Estimates, from a fitted model

For each compound: ML-estimated band gap energy [eV]; ML-estimated highest phonon frequency [cm-1]
Cd₃O₂ | 1.1 443
CeZnS₂ | 2.1 318
tetragonal KNdSnO₄ (space group P4/nmm, no. 129) | 4.4 681
monoclinic Cs₀.₃K₀.₇GaS₂ (space group C2/c, no. 15) | 3.6 415
Tb3NbO7 | 3.7 844
ScCuCa₀.₀₀₉Sr₀.₀₀₁O₂ | 3.9 711
YInO₄ | 4.0 769
tetragonal CsMg₄P₃ (space group P4/mmm, no. 123) | 2.0 356
Dy4Ti(SO)4 | 1.0 594
HgTe₂ | 0.8 168
Ba₃AgBi₅I₂O₁₀ | 2.5 642
Ge₃As₂ | 0.78 248
EuClS | 2.1 301
Eu₀.₈₇Ba₀.₁₃O | 1.2 287
Cs2AgGdCl6 | 4.5 275
Ta₂CoS₆ | 0.79 408